These calculated values have been blurred a little, so none is exact.

Here the complex binding energy (neutral pair from neutral constituents, positive = bound) for Al_Ga-C_Ga in wurtzite GaN is given by approximate HSE06 hybrid DFT as about 0.5 eV.
Approximate r2SCAN meta-GGA complex binding energy (Se_S (q = 0) + W_Mo (q = 0) ⇌ (Se_S–W_Mo) (q = 0), positive = bound) for Se on S's site next to W on Mo's site in 2H-MoS2 (P63/mmc): about -0.5 eV.
According to approximate HSE06 hybrid DFT, the complex binding energy (neutral pair from neutral constituents, positive = bound) for S on Si's site next to Sn on Si's site in diamond cubic Si (Fd-3m) equals 0.0 eV.
Our approximate dielectric-dependent hybrid+SOC estimate of the conduction band step from β-Al0.5In0.25Ga1.25O3 to β-AlIn0.25Ga0.75O3 for β-Al0.5In0.25Ga1.25O3/β-AlIn0.25Ga0.75O3 on β-Ga2O3(001) is 0.32 eV.
With approximate HSE06 hybrid DFT, the complex binding energy (neutral pair from neutral constituents, positive = bound) for Y_Zr-V_O in ZrHfO4 (Pc, compositionally ordered alloy) is about 3.56 eV.
In this work, the three-dimensional migration energy for La migration by the vacancy mechanism in GaP (F-43m, zinc-blende, on Ga's site, paired with a vacancy of Ga, charge -3) (remark: The r2SCAN search in 216 sites also met a path whose top is at only about 2.2 eV) at the approximate HSE06 hybrid DFT level is 3.00 eV.
The predicted interface separation energy for Cmc21 Si2N2O(100) on F-43m ZnTe(110), using approximate r2SCAN+rVV10, is about 1.17 J m⁻².
Result for Pb in Cu at 700 K, approximate r2SCAN meta-GGA level, segregation energy at the most favorable site: -1.49 eV.
For phosphorus substituted for arsenic at the interface of In0.5Al0.5As grown on In0.5Ga0.5As(001) (areal density 0.72 × 10¹⁴ cm⁻²), approximate r2SCAN meta-GGA gives the segregation energy from bulk In0.5Ga0.5As as about -0.06 eV.
The predicted complex binding energy (neutral pair from neutral constituents, positive = bound) for C_P-O_P in zinc-blende InP (F-43m), using approximate HSE06 hybrid DFT, is 1.75 eV.
The entry for V_O-V_Zr in ZrHfO4 (Pc, compositionally ordered alloy) (remark: v_O–v_Zr(-6) may not be converged) records the approximate HSE06 hybrid DFT metastable charge-state transition level (5-/6-) referenced to the VBM as 5.55 eV.
Note on P42/mnm SnO2(110) on F-43m SiC(110): interface separation energy with approximate r2SCAN+rVV10 is about 2.10 J m⁻².
In this work, the interface separation energy for Cm AlGa3N4(010) [wurtzite (11-20)] deposited on Pna21 MgGeN2(010) at the approximate r2SCAN+rVV10 level is 3.77 J m⁻².
The segregation energy ΔE_seg vs. bulk for a-Hf0.50Si0.50/Si interface model 1 with B_Si in plane 4 (site 2, 4 Si in the first shell), according to approximate r2SCAN (Ansatz, on VASP's structure, spin orbit: False), is about -0.4 eV.
For the metastable charge-state transition level (0/-) under the CBM of Al_Hf-In_Hf in monoclinic HfO2 (remark: the host may rearrange around Al_Hf–In_Hf(0)), approximate HSE06 hybrid DFT yields 3.29 eV.
What does approximate r2SCAN meta-GGA give for the segregation energy from bulk Si of tellurium occupying Ge or Si lattice sites at the interface of Si0.75Ge0.25 on (001)-oriented silicon (areal density 1.69 × 10¹⁴ cm⁻²) (remark: the alloy is an ordered stand-in)? about -0.05 eV.
For Ge on Si's site next to interstitial H in 4H-SiC (P63mc), the complex binding energy (neutral pair from neutral constituents, positive = bound) at the approximate HSE06 hybrid DFT level of theory is about -0.4 eV.
